Q: What does ML-DFT (r2SCAN) give for ZnSrS₂ (P3m1)?
A: The vibrational free energy (600 K) is -155 meV/atom.

Q: What does ML-r2SCAN+rVV10 give for KNaThCl₆ (P-31c)?
A: The vibrational free energy (600 K) is -202 meV/atom.

Task: estimate the ML-DFT (r2SCAN) result for BaGe(AsO₄)₂ (P-3).
Answer: vibrational free energy (600 K) -41 meV/atom

Task: estimate the ML-DFT (r2SCAN) result for MgSn(VO₄)₂ (C2/m).
Answer: vibrational free energy (600 K) -24 meV/atom

Q: What does ML-DFT (r2SCAN) give for BaCu3Ru4O12 (Im-3)?
A: The vibrational free energy (600 K) is -43 meV/atom.

Q: What does ML-r2SCAN+rVV10 give for zinc aluminum telluride (P-42m)?
A: The vibrational free energy (600 K) is -183 meV/atom.

Task: estimate the ML-r2SCAN+rVV10 result for Lu₂TeS₂ (Immm).
Answer: vibrational free energy (600 K) -181 meV/atom

Task: estimate the ML-DFT (r2SCAN) result for SrY₂O₆ (Pnma).
Answer: vibrational free energy (600 K) -64 meV/atom

Task: estimate the ML-r2SCAN+rVV10 result for Rb₂CuAgBr₆ (I4/mmm).
Answer: vibrational free energy (600 K) -266 meV/atom

Task: estimate the ML-DFT (r2SCAN) result for Cs₂KMoOF₅ (I4mm).
Answer: vibrational free energy (600 K) -151 meV/atom

Task: estimate the ML-DFT (r2SCAN) result for Pd₂ScMnO₄ (P-3m1).
Answer: vibrational free energy (600 K) -66 meV/atom

Task: estimate the ML-DFT (r2SCAN) result for LaCuTeS (P2₁/c).
Answer: vibrational free energy (600 K) -189 meV/atom